In place of calculations or measurements, all entries below give a machine-learned model's estimate of what the named method would yield. Some random noise has been added.

Question: For C at an interstitial site at the buried interface of amorphous Al0.6Nd0.4O1.5-covered Si(001) (remark: an idealized interface; a learned potential made the glass), what is the energy of segregation (dopant at the optimal interface site minus dopant in the semiconductor) in ML-estimated r2SCAN? Answer: -1.7 eV.
The interface segregation energy (referenced to the dopant inside the semiconductor, negative if the best interface site attracts it) that ML-estimated r2SCAN assigns to substitutional Be on the Si site at the interface of amorphous Ta0.9Nb0.1O2.5 on Si(001) (remark: an idealized interface; a learned potential made the glass) is -0.8 eV.
For a system consisting of an extra Ta atom between lattice sites at the buried interface of Tl-covered Si(001) (remark: an idealized interface), the ML-estimated r2SCAN best-site segregation energy is -0.91 eV.
The interface segregation energy for In substituting for Si placed at the YGa6-on-Si(001) interface (remark: an idealized interface), according to ML-estimated r2SCAN, is about -1.7 eV.
The ML-estimated r2SCAN functional places the segregation energy (energy change on moving the dopant from inside the semiconductor to its most stable interface site) for an interface between PtZn and Si(001) containing interstitial Ti (remark: an idealized interface) at -1.7 eV.
For reference, the ML-estimated r2SCAN segregation energy (minimum dopant energy over interface sites minus its energy within the semiconductor) for a single Se atom replacing Si located at the Si(001)/TiSe boundary (remark: an idealized interface) is -2.6 eV.
The ML-estimated r2SCAN prediction for the segregation energy (minimum dopant energy over interface sites minus its energy within the semiconductor) of Hf at an interstitial site at the plane of contact between Be (hcp) and Si(110) (remark: an idealized interface) is -2.7 eV.
ML-estimated r2SCAN segregation energy (negative when the best interface site is more stable than a site inside the semiconductor) for one S atom in place of a host Ge atom sitting between the V3Ge film and the Ge(110) surface (remark: an idealized interface): about -2.9 eV.
We consider Ni2In on Ge(110) with the Mo interstitial at the interface (remark: an idealized interface), for which the ML-estimated r2SCAN interface segregation energy (lowest-energy interface site minus semiconductor bulk site) is -2.5 eV.
Estimated bulk-to-interface segregation energy for the RhIn/Si(001) heterointerface hosting substitutional B on the Si site (remark: an idealized interface) (ML-estimated r2SCAN): -0.7 eV.
The predicted segregation energy (negative when the best interface site is more stable than a site inside the semiconductor) for substitutional Ge at the buried interface of Y2Au (relaxed from COD 2018284)-covered Si(110) (remark: an idealized interface), using ML-estimated r2SCAN, is -0.2 eV.
ML-estimated r2SCAN puts the segregation energy per atom (most stable interface position minus a position inside the semiconductor) for one N atom in an interstitial position at the Si(110) face beneath a layer of Cr3Si (remark: an idealized interface) at -1.4 eV.
If ML-estimated r2SCAN is used for an extra Mo atom between lattice sites located at the Si(111)/Ti2Ga3 boundary (remark: an idealized interface), the resulting best-site segregation energy (interface minus semiconductor interior) is -1.82 eV.
